ML estimates (not first-principles results)

With ML-r²SCAN, we obtain for Ni5RuSi6 (Cmmm) a volume-normalised absorption cross-section of a small spherical particle in water over 400–700 nm of 14 μm²/μm³.
With ML-r²SCAN, we obtain for Si2FeZn (Fm-3m, no. 225) a volume-normalised absorption cross-section of a small spherical particle in water over 400–700 nm of 11 μm²/μm³.
Calculations on Mn2LaAl6 (P6/mmm, no. 191) with ML-r²SCAN yield a volume-normalised absorption cross-section of a small spherical particle in water over 400–700 nm of 12 μm²/μm³.
With ML-r²SCAN, we obtain for YZr13Ga2C2 (P-62m, no. 189) a volume-normalised absorption cross-section of a small spherical particle in water over 400–700 nm of 14 μm²/μm³.
Calculations on BaBrAg2Cu2 (P-3m1, no. 164) with ML-r²SCAN yield a volume-normalised absorption cross-section of a small spherical particle in water over 400–700 nm of 25 μm²/μm³.
Calculations on SrPd4Cu2 (I4/mmm) with ML-r²SCAN yield a volume-normalised absorption cross-section of a small spherical particle in water over 400–700 nm of 18 μm²/μm³.
With ML-r²SCAN, we obtain for Ce2ScZn6In5Au6 (P1, no. 1) a volume-normalised absorption cross-section of a small spherical particle in water over 400–700 nm of 15 μm²/μm³.
With ML-r²SCAN, we obtain for Ba3Au2As4 (C2/m, no. 12) a volume-normalised absorption cross-section of a small spherical particle in water over 400–700 nm of 14 μm²/μm³.
With ML-r²SCAN, we obtain for Y4Zn11B9Pd5 (P4_2/m, no. 84) a volume-normalised absorption cross-section of a small spherical particle in water over 400–700 nm of 15 μm²/μm³.
With ML-r²SCAN, we obtain for Zr2CuZn3 (Cm) a volume-normalised absorption cross-section of a small spherical particle in water over 400–700 nm of 19 μm²/μm³.
Calculations on TaIrCu4 (F-43m, no. 216) with ML-r²SCAN yield a volume-normalised absorption cross-section of a small spherical particle in water over 400–700 nm of 10 μm²/μm³.
Calculations on Tm8Al7Ag7TeO14 (R-3m, no. 166) with ML-r2SCAN+rVV10 yield a volume-normalised absorption cross-section of a small spherical particle in water over 400–700 nm of 24 μm²/μm³.
Calculations on HfRuPd2 (P4/mmm, no. 123) with ML-r²SCAN yield a volume-normalised absorption cross-section of a small spherical particle in water over 400–700 nm of 8.7 μm²/μm³.
Calculations on Hf4CoAs7Pt21 (Cm, no. 8) with ML-r²SCAN yield a volume-normalised absorption cross-section of a small spherical particle in water over 400–700 nm of 12 μm²/μm³.
Calculations on Al4In5NiAu12 (P4_2/mnm, no. 136) with ML-r2SCAN+rVV10 yield a volume-normalised absorption cross-section of a small spherical particle in water over 400–700 nm of 12 μm²/μm³.
With ML-r²SCAN, we obtain for YCa4GaSn2 (R-3m) a volume-normalised absorption cross-section of a small spherical particle in water over 400–700 nm of 19 μm²/μm³.